These calculated values have been blurred a little, so none is exact

Task: estimate the approximate HSE06 result for P on N's site next to interstitial N in wurtzite GaN (P63mc) (remark: P_N–N_i(+3) has rearranged away from the named sites).
Answer: binding energy (positive if they attract) (P_N(+1) + N_i(+2) → P_N–N_i(+3)) 2.76 eV

Q: What does approximate HSE06 give for a nearest-neighbor Sc_{Hf}–Sc_{Hf} pair in ordered Hf₀.₅Zr₀.₅O₂ (Pc, #7) (ordered alloy) (remark: the host may rearrange around Sc_Hf–Sc_Hf(+1); the host may rearrange around Sc_Hf(+1))?
A: The binding energy (positive if they attract) (Sc_Hf(0) + Sc_Hf(+1) → Sc_Hf–Sc_Hf(+1)) is 1.01 eV.

Task: estimate the approximate HSE06 result for Nb on Hf's site next to Sr on Hf's site in monoclinic HfO2 (P21/c) (remark: the host may rearrange around Nb_Hf–Sr_Hf(+2); a lower state of Nb_Hf–Sr_Hf(+2) may be missing; the host may rearrange around Sr_Hf(+1)).
Answer: binding energy (positive if they attract) (Nb_Hf(+1) + Sr_Hf(+1) → Nb_Hf–Sr_Hf(+2)) -0.2 eV

Task: estimate the approximate HSE06 result for a nearest-neighbor Te_{As}–Sn_{In} pair in CuAu-I ordered In₀.₅Ga₀.₅As (P4̄m2, #115) (ordered alloy).
Answer: binding energy (positive if they attract) (Fermi level at the conduction band's bottom) -0.21 eV

Q: What does approximate HSE06 give for Au on Si's site next to B on Si's site in diamond cubic Si (Fd-3m)?
A: The binding energy (positive if they attract) (Au_Si(+1) + B_Si(-1) → Au_Si–B_Si(0)) is 0.57 eV.

Q: What does approximate HSE06 give for a nearest-neighbor Ta_{Zr}–Si_{Zr} pair in baddeleyite (zirconium dioxide)?
A: The binding energy (positive if they attract) (between neutral defects) is 0.36 eV.

Task: estimate the approximate HSE06 result for a nearest-neighbor Be_{Si}–B_{Si} pair in 4H-silicon carbide.
Answer: binding energy (positive if they attract) (between neutral defects) 0.58 eV

Q: What does approximate HSE06 give for a nearest-neighbor Fᵢ–N_{O} pair in IGZO (P2/m, #10) (ordered alloy) (remark: N_O–F_i(+2) can rearrange into a lower defect; N_O–F_i can rearrange into a lower defect; the host may rearrange around N_O(+3); N_O(+3) may not be converged; F_i can rearrange into a lower defect)?
A: The binding energy (positive if they attract) (N_O(+3) + F_i(-1) → N_O–F_i(+2)) is 1.74 eV.